This document contains no calculations or measurements, only machine-learned estimates of what each named method would give. Some random noise has been added.

For substitutional C on the Si site at the interface that silicon(001) forms with yttrium dihydride (relaxed from COD 9009050) (remark: an idealized interface), estimated r2SCAN gives the bulk-to-interface transfer energy (dopant energy at the best interface site minus that in the semiconductor) as -0.2 eV.
The defect-pair binding energy for the nearest-neighbour pair of the B_Mo substitutional defect and an added Cr atom on top of the layer in single-layer molybdenum diselenide (remark: all defects neutral), according to estimated HSE06, is 4.4 eV.
Estimated HSE06 binding energy of the complex for neutral defects (> 0 is attractive) for the H_O–Mo_i complex in beta-gallium(III) oxide: 1.50 eV.
What does estimated HSE06 give for the binding energy (positive if they attract) (between neutral defects) of the complex formed by Ta replacing Hf and a Pd interstitial in hafnon (hafnium orthosilicate)? about 1.5 eV.
For a film of copper(111) on B-terminated tantalum diboride (0001) (aluminium diboride type) with B at an areal density of 12.1 nm^-2 at the interface (remark: not checked against measurements), the relaxed separation work (lower of the values for leaving the impurity on the film or on the substrate) at the estimated r2SCAN level of theory is about 2.0 J m-2.
